These calculated values have been blurred a little, so none is exact

1. hexagonal La2O3, lanthanum-vacancy-assisted migration of lanthanum-site aluminum, charge state -3: approximate hybrid DFT (HSE06) (remark: The lowest form's or the saddle's largest moves, in the smaller cell and then in HSE06, add up to over 0.8 Å, so HSE06's value is less sure) E_m in the (0 0 1) plane 1.19 eV